According to an ML model of the study of adsorption in HSE06+D4 (starting from r2SCAN's structures), a (001)-oriented RuPdB2 surface in Pmma has a hydrogen adsorption energy E_ads at the HSE06-D4 level of -0.4 eV. At the ML-r2SCAN+rVV10 level, amorphous Ge23As7Si14Te56 (remark: a learned potential made the glass) shows a density of 4.9 g cm⁻³. According to ML-r2SCAN+rVV10, melt-quenched amorphous Si0.62La0.2Al0.18O0.905N0.603 (remark: a learned potential made the glass) has an energy of formation ΔEf of -2.4 eV per atom. According to ML-r²SCAN, niobium dicarbide in P6/mmm has a direction-averaged coefficient of linear thermal expansion (CLTE) at 300 K of 6 ppm/K.